# Machine-learning estimates

According to ML-r2SCAN, Ag2Ge3 (space group I4/mmm) has a smallest principal plasma frequency of 6.18 eV. At the ML-r2SCAN level, YZn4Au7 (space group P-1) shows a smallest principal plasma frequency of 4.50 eV. At the ML-r2SCAN level, SrCu2Sn (space group Pnma) shows a smallest principal plasma frequency of 1.96 eV. According to ML-r2SCAN, Nb2Re3Mo (space group Imma) has a smallest principal plasma frequency of 4.90 eV. According to ML-r2SCAN, Ba5GeP2 (space group I4/mcm) has a smallest principal plasma frequency of 0.38 eV. At the ML-r2SCAN level, Sc2Cu3Sn (space group Fmmm) shows a smallest principal plasma frequency of 3.31 eV. At the ML-r2SCAN level, Hf2ThZn3Ga3 (space group P4_2/mcm) shows a smallest principal plasma frequency of 2.64 eV. At the ML-r2SCAN level, LiCa2In2Fe2Sn3 (space group Pnma) shows a smallest principal plasma frequency of 1.32 eV. At the ML-r2SCAN level, ZrSc6In3Ga2Au3 (space group P2_1/m) shows a smallest principal plasma frequency of 1.43 eV. At the ML-r2SCAN level, Sc2Mo4Sn3N3 (space group C2/c) shows a smallest principal plasma frequency of 1.78 eV. According to ML-r2SCAN, Ti4VC4 (space group I4/m) has a smallest principal plasma frequency of 2.82 eV. According to ML-r2SCAN, Sc2CaTi2 (space group P4/mbm) has a smallest principal plasma frequency of 1.33 eV. According to ML-r2SCAN, Mo4Pd2Sn (space group C2/m) has a smallest principal plasma frequency of 3.16 eV. According to ML-r2SCAN, MgRh2Al (space group P4/mmm) has a smallest principal plasma frequency of 5.72 eV. At the ML-r2SCAN level, CaCoGa4 (space group Cmcm) shows a smallest principal plasma frequency of 3.32 eV. According to ML-r2SCAN, Ba2Rh6InCo (space group C2/m) has a smallest principal plasma frequency of 1.42 eV. At the ML-r2SCAN level, Ag3Ru6Au (space group P-3m1) shows a smallest principal plasma frequency of 2.99 eV. At the ML-r2SCAN level, BaLa3Mg5Sn2Ge4 (space group C2/m) shows a smallest principal plasma frequency of 1.11 eV. At the ML-r2SCAN level, Zr2TaRh3 (space group Immm) shows a smallest principal plasma frequency of 2.54 eV. According to ML-r2SCAN, Sr2YZn6 (space group P6/mmm) has a smallest principal plasma frequency of 4.28 eV. At the ML-r2SCAN level, Dy6Mg3Ti6Cu7Sn2 (space group Fmm2) shows a smallest principal plasma frequency of 1.18 eV. According to ML-r2SCAN, LaZnFeAu (space group Cmcm) has a smallest principal plasma frequency of 2.32 eV. According to ML-r2SCAN, Ca12In7Cu10Pt4 (space group R-3m) has a smallest principal plasma frequency of 2.28 eV. According to ML-r2SCAN, MgCo3GaC (space group P6/mmm) has a smallest principal plasma frequency of 1.59 eV.